At the ML-HSE06 level, a tantalum vacancy (VTa) in HfTa₃O₆ in R-3 (remark: further charges may be stable) shows a (+/0) donor level above the valence band of 0.41 eV.
According to ML-r²SCAN, the (10-11) surface of Th2Mg2Co15 in R-3m has an electron work function of 3.63 eV.
According to ML-r2SCAN+rVV10, melt-quenched amorphous (SiO₂)₀.₇₆₈(Al₂O₃)₀.₀₈₁(CaO)₀.₁₅₁ (remark: a learned potential made the glass) has a dens. of 2.46 g/cm^3.
According to ML-r²SCAN, Ni₃Si on a 3C-SiC(110) substrate has an interfacial energy of 2.10 J/m2.